Estimated by a model fitted to DFT

HfSiO4 in I41/amd, Al on Hf's site next to Sr on Hf's site / ML-HSE06 / binding energy (positive if they attract) (between neutral defects): 1.16 eV
zinc-blende InP in F-43m, Mg on In's site next to interstitial Co / estimated HSE06 / binding energy (positive if they attract) (Fermi level at mid-gap): 0.52 eV
α-quartz SiO2 in P3221, B on Si's site next to Y on Si's site / estimated HSE06 / binding energy (positive if they attract) (between neutral defects): 1.8 eV
zincblende gallium monoarsenide in F-43m, complex of tin incorporated on the gallium sublattice and tungsten incorporated on the gallium sublattice / ML-predicted HSE06 / binding energy (positive if they attract) (Fermi level at the conduction band's bottom): 0.31 eV
monoclinic hafnium(IV) oxide in P2_1/c, complex of aluminum incorporated on the hafnium sublattice and the oxygen self-interstitial / ML-predicted HSE06 / binding energy (positive if they attract) (Al_Hf(-1) + O_i(0) → Al_Hf–O_i(-1)): 0.63 eV
theta-aluminum(III) oxide, complex of scandium incorporated on the aluminum sublattice and interstitial hydrogen / ML-estimated HSE06 / binding energy (positive if they attract) (Sc_Al(0) + H_i(+1) → Sc_Al–H_i(+1)): 0.15 eV
w-aluminium nitride, complex of beryllium incorporated on the aluminum sublattice and the aluminum self-interstitial / ML-HSE06 / binding energy (positive if they attract) (between neutral defects): 6.06 eV
rutile germanium(IV) oxide, complex of sulfur incorporated on the oxygen sublattice and silicon incorporated on the germanium sublattice / ML-predicted HSE06 / binding energy (positive if they attract) (Fermi level at the conduction band's bottom): -0.14 eV